Machine-learning estimates, not calculations

## diamond-cubic Ge [Fd-3m], C atom occupying a Ge site next to a Sb atom occupying a Ge site
ML-predicted HSE06 results
neutral complex dissociation energy: 0.06 eV

## diamond cubic Si [Fd-3m], nearest-neighbor pair of a Fe interstitial and a Cu_i interstitial
ML-predicted HSE06 results
remark: shallow levels aren't counted
CBM-referenced depth of ε(+1/0): 0.22 eV

## 4H-SiC [P63mc], nearest-neighbour pair of the Al_Si substitutional defect and the F_C substitutional defect
ML-estimated HSE06 results
binding energy when E_F lies at mid-gap: 1.39 eV

## wurtzite GaN [P63mc], 1NN complex of Sb substituting for Ga with a single Li interstitial
ML-estimated HSE06 results
binding energy (positive if they attract) (between neutral defects): -0.21 eV